Output of a DFT surrogate for real and hypothetical materials:

crystal; space group; system; functional; remark; result
Ce4NpS10; I4/m; neutral S vacancy defect, under sulfur-rich conditions; ML-DFT-r2SCAN; -; ΔEf 1.3 eV
PbSnO3/Ca0.5Sr0.5SnO3 heterojunction, pseudomorphic on BaSn0.5Ge0.5O3(001); -; -; an ML model of a dielectric-dependent hybrid with spin–orbit coupling; this method failed a lab check; conduction band offset (Sr0.5Ca0.5SnO3 relative to PbSnO3) 0.3 eV
Cs2Cd9Sb2S7; Cm; -; ML-DFT-HSE06; -; estimated electronic band gap 1.2 eV
In0.125Ga0.875P/GaP on GaAs(001); -; -; ML-HSE06 with spin–orbit coupling; this method failed a lab check; valence band offset (In0.125Ga0.875P relative to GaP) 0.0 eV
Zn2Ti2SnO7; Pm; -; ML-DFT-HSE06; -; estimated electronic band gap 3.3 eV
Ag(100)/FeSe2(010); -; -; ML-r2SCAN+rVV10 with HSE06 band edges; this method failed a lab check; Schottky barrier height for electrons 1.4 eV
Nb2CS2 contact to 1L-PbI2; -; -; ML-r2SCAN+rVV10; -; work of adhesion W_adh for rigid separation 0.2 J m⁻²
Zn2Si2AsP3; C2; Zn-site Ni; ML-DD-RSH-CAM; further charges may be stable; acceptor ionization energy (0/−) 1.2 eV
Ta5Sb4–Ge(111) interface; -; -; ML-DFT-r2SCAN; -; specific interface energy γi 0.9 J m⁻²
RbK2NaBr4; I4/mmm; -; ML-r2SCAN+rVV10; -; estimated electronic band gap 4.8 eV
MgBa2P2; P-3m1; (0001) surface plane, from the bulk band edges; ML-r2SCAN+rVV10; -; ionization potential 2.5 eV
Mg6ZnAl2; P-62m; -; ML-DFT-r2SCAN; -; bulk modulus 49 GPa